Ta2Ni3Zn (P4/mmm) / ML-r²SCAN / shear modulus 63 GPa
W<sub>0.46</sub>Ta<sub>0.2</sub>Y<sub>0.17</sub>Al<sub>0.17</sub> glass / ML-r²SCAN (remark: a learned potential made the glass; the modulus is about 15% above a fully relaxed glass's) / Young's modulus 123 GPa
vanadium pentoxide (001) deposited on trigonal silica (10-11), fit 4 / ML-r2SCAN+rVV10 (remark: this method failed a lab check) / work of separation 1.17 J/m²
amorphous Si<sub>0.59</sub>Al<sub>0.37</sub>Sr<sub>0.04</sub>O<sub>1.775</sub> / ML-HSE06 (remark: a learned potential made the glass) / estimated gap with tail states 5.74 eV
BaCdPoS (P3m1) / ML-HSE06 / electronic permittivity 6.52
V<sub>2</sub>WO<sub>8</sub> (Pmmn) / ML-r2SCAN+rVV10 / energy of formation -2.40 eV/atom
amorphous As44Ta45La11 oxide / ML-r²SCAN (remark: a learned potential made the glass) / formation energy -2.59 eV/atom
amorphous Al55Si24Y21 oxide / an ML model of a learned potential / density 3.28 g/cm³
Hf4Al4Ni7Au3 (P1) / ML-r²SCAN (remark: without LO-TO splitting) / top optical phonon 333 cm-1
Au<sub>6</sub>Si<sub>5</sub> (P2<sub>1</sub>/m), V<sub>Au</sub><sup>0</sup> defect, Au-rich / ML-r²SCAN / defect formation energy 0.74 eV
KGaSi (10-12) (P6<sub>3</sub>/mmc) / ML-r²SCAN / work function 3.20 eV
amorphous hafnium oxide/Os<sub>3</sub>Ta interface, with 7 O/nm² at the interface / ML-r²SCAN (remark: a learned potential made the glass) / unrelaxed work of separation 2.74 J/m²
Pd<sub>2</sub>Sb<sub>2</sub>Mg (R-3m) / ML-r²SCAN / energy of formation -0.48 eV/atom
AuNb<sub>2</sub>Ga<sub>4</sub> (112) (I4/mmm) / ML-r²SCAN / work function 4.38 eV
Tl<sub>2</sub>GeS<sub>3</sub> (110) (Cmc2<sub>1</sub>) / ML-r2SCAN+rVV10 / surface energy 0.25 J/m2
ZnGa<sub>18</sub>Fe<sub>2</sub>Rh<sub>15</sub> (Immm) / ML-r²SCAN / energy of formation -0.58 eV/atom
P63/mcm Nb5N6(0001) on C2/m TaSb2(10-1) / ML-r2SCAN+rVV10 (remark: this method failed a lab check) / work of separation 1.61 J/m²
Li<sub>2</sub>NiHfO<sub>4</sub> (I-4m2) / ML-r2SCAN+U / hole mass 1.33 m_e
Al0.5625Ga0.4375As/InAs0.0625Sb0.9375 on InP(001) / ML-HSE06 with spin–orbit coupling (remark: this method failed a lab check) / hole barrier from the first layer into the second -1.22 eV
TbIrGa (Pnma), (210) surface / ML-r²SCAN / work function 3.68 eV
a-CaO-SiO$_{2}$-GeO$_{2}$ (30 mol% SiO$_{2}$ and 5 mol% GeO$_{2}$, balance CaO) / ML-r2SCAN+rVV10 (remark: a learned potential made the glass) / formation energy -3.16 eV/atom
scandium(III) telluride (Fddd), H<sub>i</sub> defect / an ML model of the study of a defect (r2SCAN+rVV10, against HSE06's band edges) (remark: further charges may be stable) / defect's formation energy in mid-gap, under the growth that favours it 1.75 eV
ZrInCu<sub>2</sub>Si<sub>4</sub> (P4/mmm) / ML-r²SCAN / estimated band gap 0.00 eV
Cd<sub>2</sub>SeTe (001)/gadolinium disilicide interface / ML-r²SCAN / interface energy -0.80 J/m²
LaMg9Rh3 (C2/m), (100) surface / ML-r²SCAN / surface energy 1.00 J/m2
amorphous Si<sub>0.45</sub>Mg<sub>0.28</sub>La<sub>0.15</sub>Ti<sub>0.12</sub>O<sub>1.645</sub> / an ML model of a learned potential / density 3.39 g/cm³
amorphous Zr40Hf39Si21 oxide / ML-r2SCAN+rVV10 (remark: a learned potential made the glass) / Young's modulus 122 GPa
amorphous Al<sub>0.47</sub>B<sub>0.25</sub>Zr<sub>0.16</sub>K<sub>0.12</sub>O<sub>1.46</sub> / ML-r2SCAN+rVV10 (remark: a learned potential made the glass) / density 3.06 g/cm³
LaIr4Sn6 (I-42m) / ML-r²SCAN / bulk modulus 134 GPa
PdV<sub>2</sub>O<sub>6</sub> (P2<sub>1</sub>/c) / ML-r²SCAN / shear modulus 52 GPa
MgBeO<sub>2</sub> (P3m1) / ML-HSE06 / estimated band gap 6.00 eV
amorphous zirconia/largely disordered RuY interface, with 7 O/nm² at the interface / ML-r²SCAN (remark: a learned potential made the glass; this method failed a lab check) / effective work function 3.52 eV